Task: estimate the ML-r²SCAN+rVV10 result for P<sub>2</sub>CuSe<sub>6</sub> [P2<sub>1</sub>, monoclinic].
Answer: cohesive energy (E<sub>coh</sub>) 3.08 eV atom⁻¹